Neural-network predictions for known or invented materials (not first-principles results):

With ML-r2SCAN shifted to the HSE06 gap, we obtain for Bi2Ga4PbS12 (space group I4/m) a n_o(589 nm) of 3.13.
With ML-r2SCAN shifted to the HSE06 gap, we obtain for F6LiNaPd (space group P-31c) a n_o(589 nm) of 1.65.
Calculations on barium orthotitanate (Ba2TiO4) (space group I4/mmm) with ML-r2SCAN shifted to the HSE06 gap yield a n_o(589 nm) of 2.18.
Calculations on BrCs2H (space group R-3m) with ML-r2SCAN+rVV10 shifted to the HSE06 gap yield a n_o(589 nm) of 1.69.
With ML-r2SCAN shifted to the HSE06 gap, we obtain for SrNaSeF (space group P4/nmm) a n_o(589 nm) of 2.01.
With ML-r2SCAN shifted to the HSE06 gap, we obtain for Ca2Gd3O12RaY3 (space group R3) a n_o(589 nm) of 1.96.
Calculations on Mg7Ti2Nb4O21 (space group R-3m) with ML-r2SCAN shifted to the HSE06 gap yield a n_o(589 nm) of 2.12.
Calculations on Mg3O14P2Pb3Se (space group P321) with ML-r2SCAN shifted to the HSE06 gap yield a n_o(589 nm) of 1.86.
Calculations on MgS2Zr (space group R3m) with ML-r2SCAN shifted to the HSE06 gap yield a n_o(589 nm) of 4.49.
With ML-r2SCAN shifted to the HSE06 gap+SOC, we obtain for CsO8S2Sb (space group P-3) a n_o(589 nm) of 1.76.
Calculations on BaCaN3Re (space group P63/mmc) with ML-r2SCAN shifted to the HSE06 gap yield a n_o(589 nm) of 2.33.
With ML-r2SCAN+rVV10 shifted to the HSE06 gap, we obtain for BBr3F10Ge5 (space group R3) a n_o(589 nm) of 1.89.
Calculations on AgVWO6 (space group P-31c) with ML-r2SCAN+U shifted to the HSE06 gap yield a n_o(589 nm) of 3.64.
With ML-r2SCAN shifted to the HSE06 gap, we obtain for F6FrPdRh (space group P-31c) a n_o(589 nm) of 1.68.
Calculations on BaOTeZn (space group P63mc) with ML-r2SCAN shifted to the HSE06 gap yield a n_o(589 nm) of 2.60.
Calculations on B2Na2O6Th (space group R-3) with ML-r2SCAN shifted to the HSE06 gap yield a n_o(589 nm) of 1.69.
Calculations on Bi2HgRb4 (space group R-3m) with ML-r2SCAN+rVV10 shifted to the HSE06 gap yield a n_o(589 nm) of 2.63.
Calculations on Ca3Fe2O12Zn (space group I41/amd) with ML-r2SCAN+U shifted to the HSE06 gap yield a n_o(589 nm) of 2.37.
Calculations on chromium niobate (CrNbO4) (space group I41md) with ML-r2SCAN+U shifted to the HSE06 gap yield a n_o(589 nm) of 2.37.
With ML-r2SCAN shifted to the HSE06 gap, we obtain for Mn2O4Rh (space group P4122) a n_o(589 nm) of 2.88.
With ML-r2SCAN+rVV10 shifted to the HSE06 gap, we obtain for SrCa2P2 (space group P-3m1) a n_o(589 nm) of 2.74.
Calculations on Cu3SeO3Br (space group R3m) with ML-r2SCAN shifted to the HSE06 gap yield a n_o(589 nm) of 2.60.
With ML-r2SCAN+rVV10 shifted to the HSE06 gap, we obtain for CdMg2S3 (space group P-3m1) a n_o(589 nm) of 2.47.
Calculations on B2Ba2MgO8Si (space group P4bm) with ML-r2SCAN shifted to the HSE06 gap yield a n_o(589 nm) of 1.75.
Calculations on Ga2PoTe4 (space group I4/m) with ML-r2SCAN+rVV10 shifted to the HSE06 gap yield a n_o(589 nm) of 4.64.
Calculations on AuBr3Cs (space group I4/mmm) with ML-r2SCAN+rVV10 shifted to the HSE06 gap yield a n_o(589 nm) of 1.210.
Calculations on ordered Li0.25Cs0.75H (space group I4/mmm) with ML-r2SCAN+rVV10 shifted to the HSE06 gap yield a n_o(589 nm) of 1.80.
Calculations on Np3Mn2F15 (space group P63/mmc) with ML-r2SCAN shifted to the HSE06 gap yield a n_o(589 nm) of 1.57.
Calculations on Br6Ge2Pb (space group R-3m) with ML-r2SCAN+rVV10 shifted to the HSE06 gap yield a n_o(589 nm) of 2.53.
Calculations on Sr5P2OS (space group P4/mmm) with ML-r2SCAN+rVV10 shifted to the HSE06 gap yield a n_o(589 nm) of 2.69.
With ML-r2SCAN shifted to the HSE06 gap+SOC, we obtain for B3ErILaO7 (space group I-42m) a n_o(589 nm) of 1.92.
Calculations on Br11In2MnPbTc (space group P-62c) with ML-r2SCAN+U+rVV10 shifted to the HSE06 gap yield a n_o(589 nm) of 2.32.